Estimates, from a fitted model

Table. ML-estimated thermal conductivity [W/(cm K)].
NaErTe₂ [R3̄m] is 0.0177
Co2Sb is 0.130
YCd₂Sb₂ is 0.0212
Zr₀.₈Bi₀.₂O₁.₉₂₆ is 0.0206
K₂ZrTeO₆ is 0.064
Sc0.13Ga0.87N is 0.165
Si₀.₂₇Ge₀.₇₃O₂ is 0.078
Ba₃Nb₂CuS₉ is 0.0071